Surrogate-model predictions

compound, functional, remark, ideal work of separation [J/m2]
tetragonal RbN3 (100)/chalcopyrite-type CuPN2 (110) interface, ML-estimated r2SCAN+rVV10, -, 0.62
tetragonal SnO2 (110)/cubic GeTe (100) interface, ML-estimated r2SCAN+rVV10, -, 1.17
hexagonal Ti2AlC (0001)/cubic LaRh2 (111) interface, ML-estimated r2SCAN+rVV10, -, 3.22
P42/m PdS(110) on P-43m Cu3VS4(110), ML-estimated r2SCAN+rVV10, -, 0.69
hexagonal Nb2GaC (0001)/hexagonal ScB2 (10-11) interface, ML-estimated r2SCAN+rVV10, -, 4.13
orthorhombic Ta5B6 (010)/rhombohedral Ba2PCl (10-14) interface, ML-estimated r2SCAN+rVV10, this method failed a lab check: work of separation, 1.97
orthorhombic BeSiN2 (010)/cubic Ge (110) interface, ML-estimated r2SCAN+rVV10, -, 1.1
fcc Ag (100)/trigonal Sc2C (10-10) interface, ML-estimated r2SCAN+rVV10, -, 1.7
cubic SrPd2 (110)/rhombohedral B13C2 (01-12) interface, ML-estimated r2SCAN+rVV10, -, 3
hexagonal TiB2 (10-11)/InSe (0001) (P63/mmc) interface, ML-estimated r2SCAN+rVV10, this method failed a lab check: work of separation, 0.52
orthorhombic Sr2Si (100)/cubic Sc2O3 (100) interface, ML-estimated r2SCAN+rVV10, -, 1.8
P63/mmc Os(0001) on P63/mmc CrSb(0001), ML-estimated r2SCAN+rVV10, -, 3.27